Values estimated by a neural network for possibly hypothetical materials (not first-principles results).

With ML-DFT (r2SCAN), we obtain for MgBe3Te4 (P-43m) (remark: without LO-TO splitting) a highest phonon wavenumber at q = 0 (without LO–TO splitting) of 476 cm-1. With ML-r²SCAN+U, we obtain for BaCoSe2O6 (No. 15) (remark: without LO-TO splitting) a highest phonon wavenumber at q = 0 (without LO–TO splitting) of 852 cm-1. Calculations on Pb7ZrO16 (No. 71) with ML-hybrid DFT (HSE06) (remark: without LO-TO splitting) yield a highest phonon wavenumber at q = 0 (without LO–TO splitting) of 698 cm-1. Calculations on AuPtSc3Zr3C8 (No. 71) with ML-DFT (r2SCAN) (remark: without LO-TO splitting) yield a highest phonon wavenumber at q = 0 (without LO–TO splitting) of 1158 cm-1. With ML-DFT (r2SCAN), we obtain for Rb2BiF5 (Pnma) (remark: without LO-TO splitting) a highest phonon wavenumber at q = 0 (without LO–TO splitting) of 440 cm-1. Calculations on Zr2Y2O4NI3 (No. 11) with ML-r²SCAN+rVV10 (remark: without LO-TO splitting) yield a highest phonon wavenumber at q = 0 (without LO–TO splitting) of 789 cm-1. With ML-DFT (r2SCAN), we obtain for SnHgAg2Te2S2 (No. 8) (remark: without LO-TO splitting) a highest phonon wavenumber at q = 0 (without LO–TO splitting) of 317 cm-1. With ML-DFT (r2SCAN), we obtain for H3PO4 (R3) (remark: without LO-TO splitting) a highest phonon wavenumber at q = 0 (without LO–TO splitting) of 3196 cm-1. Calculations on ordered SrIn0.5Al0.5 (No. 38) with ML-DFT (r2SCAN) (remark: without LO-TO splitting) yield a highest phonon wavenumber at q = 0 (without LO–TO splitting) of 253 cm-1. Calculations on CuLaSrTlO5 (No. 63) with ML-DFT (r2SCAN) (remark: without LO-TO splitting) yield a highest phonon wavenumber at q = 0 (without LO–TO splitting) of 606 cm-1. Calculations on InCa2O3Br (No. 129) with ML-DFT (r2SCAN) (remark: without LO-TO splitting) yield a highest phonon wavenumber at q = 0 (without LO–TO splitting) of 648 cm-1. With ML-r²SCAN+U, we obtain for CrSrLiF6 (No. 163) (remark: without LO-TO splitting) a highest phonon wavenumber at q = 0 (without LO–TO splitting) of 596 cm-1. Calculations on Ti2Sr2BaH14 (No. 139) with ML-DFT (r2SCAN) (remark: without LO-TO splitting) yield a highest phonon wavenumber at q = 0 (without LO–TO splitting) of 1576 cm-1. Calculations on Mg3Ca3SbO8 (No. 88) with ML-DFT (r2SCAN) (remark: without LO-TO splitting) yield a highest phonon wavenumber at q = 0 (without LO–TO splitting) of 611 cm-1. With ML-r²SCAN+U, we obtain for Ca9Al8Cu3Si12O48 (Ia-3d) (remark: without LO-TO splitting) a highest phonon wavenumber at q = 0 (without LO–TO splitting) of 1052 cm-1. Calculations on Ag4P2Se7 (C2/c) with ML-DFT (r2SCAN) (remark: without LO-TO splitting) yield a highest phonon wavenumber at q = 0 (without LO–TO splitting) of 449 cm-1. With ML-r²SCAN+U, we obtain for NiZn2SeO6 (No. 146) (remark: without LO-TO splitting) a highest phonon wavenumber at q = 0 (without LO–TO splitting) of 710 cm-1. With ML-DFT (r2SCAN), we obtain for HfGe4O10 (No. 58) (remark: without LO-TO splitting) a highest phonon wavenumber at q = 0 (without LO–TO splitting) of 871 cm-1. Calculations on PuInSc2O8 (No. 65) with ML-DFT (r2SCAN) (remark: without LO-TO splitting) yield a highest phonon wavenumber at q = 0 (without LO–TO splitting) of 752 cm-1. With ML-DFT (r2SCAN), we obtain for NaPbAs3O9 (P-1) (remark: without LO-TO splitting) a highest phonon wavenumber at q = 0 (without LO–TO splitting) of 946 cm-1. Calculations on V3P4 (R3m) with ML-DFT (r2SCAN) (remark: without LO-TO splitting) yield a highest phonon wavenumber at q = 0 (without LO–TO splitting) of 451 cm-1. Calculations on Sr2BN2H (No. 62) with ML-DFT (r2SCAN) (remark: without LO-TO splitting) yield a highest phonon wavenumber at q = 0 (without LO–TO splitting) of 1950 cm-1. With ML-r²SCAN+U+rVV10, we obtain for KTl2TiBr6 (P21) (remark: without LO-TO splitting) a highest phonon wavenumber at q = 0 (without LO–TO splitting) of 247 cm-1. Calculations on Cd3PI3 (Pm) with ML-r²SCANh (remark: without LO-TO splitting) yield a highest phonon wavenumber at q = 0 (without LO–TO splitting) of 344 cm-1. With ML-r²SCAN+rVV10, we obtain for SnZnCu2Te2Se2 (No. 5) (remark: without LO-TO splitting) a highest phonon wavenumber at q = 0 (without LO–TO splitting) of 215 cm-1. Calculations on Ag3Sc5 (No. 140) with ML-DFT (r2SCAN) (remark: without LO-TO splitting) yield a highest phonon wavenumber at q = 0 (without LO–TO splitting) of 247 cm-1. With ML-r²SCAN+U, we obtain for FeIn2FO6 (No. 146) (remark: without LO-TO splitting) a highest phonon wavenumber at q = 0 (without LO–TO splitting) of 706 cm-1. With ML-DFT (r2SCAN), we obtain for Zn2GeS4 (No. 121) (remark: without LO-TO splitting) a highest phonon wavenumber at q = 0 (without LO–TO splitting) of 389 cm-1. Calculations on CuAsTeSe (R3m) with ML-HSEsol (remark: without LO-TO splitting) yield a highest phonon wavenumber at q = 0 (without LO–TO splitting) of 234 cm-1. With ML-r²SCANh, we obtain for HgLaO2Cl (No. 11) (remark: without LO-TO splitting) a highest phonon wavenumber at q = 0 (without LO–TO splitting) of 589 cm-1. With ML-DFT (r2SCAN), we obtain for KZn3AlSi3O10(OH)2 (P1) (remark: without LO-TO splitting) a highest phonon wavenumber at q = 0 (without LO–TO splitting) of 3730 cm-1. Calculations on MgScGaS4 (P2/c) with ML-DFT (r2SCAN) (remark: without LO-TO splitting) yield a highest phonon wavenumber at q = 0 (without LO–TO splitting) of 403 cm-1.